Sr$_3$Ga$_2$Al$_4$ in C2/m by ML-r2SCAN meta-GGA -> minimum plasma frequency 2.00 eV
SrZnGa$_2$S$_5$ in Cm by ML-r2SCAN meta-GGA -> theoretical density 3.68 g/cm³
LiAg$_3$SbRhBrF$_9$ in P$\bar{1}$ by ML-r2SCAN with spin–orbit coupling -> spin splitting ΔE$_{VB}$ 0.00 meV
Rb$_6$SeF$_3$ in R$\bar{3}$c by ML-r2SCAN+rVV10 -> g(E$_F$) 0.129 per eV per atom